Estimated by a model fitted to DFT

Compound	Space group	System	Functional	Migration barrier [eV]
SiC	F-43m	diffusion of C-site Sc via C vacancies, 3C, triply positive	ML-predicted DFT (r2SCAN)	5.28
BAs	F-43m	diffusion of B-site Mn via B vacancies, zinc-blende, doubly negative	ML-estimated hybrid DFT (HSE06)	3.52
HfO2	P21/c	N migration by the interstitial mechanism, monoclinic, charge -1	estimated DFT (r2SCAN)	2.1
YF3	Pnma	interstitial Co (Co_i) diffusion, orthorhombic, singly positive	ML-estimated DFT (r2SCAN)	1.29
LaAlO3	R-3c	interstitial Co (Co_i) diffusion, rhombohedral, doubly positive	surrogate DFT (r2SCAN)	2.25
SiO2	P3221	interstitial Pd (Pd_i) diffusion, α-quartz, doubly positive	ML-estimated hybrid DFT (HSE06)	0.4
ZnS	F-43m	interstitial Al (Al_i) diffusion, zinc-blende, singly positive	ML-predicted DFT (r2SCAN)	1.07
HfSiO4	I41/amd	interstitial Pd (Pd_i) diffusion, zircon-type, singly positive	ML-predicted hybrid DFT (HSE06)	0.4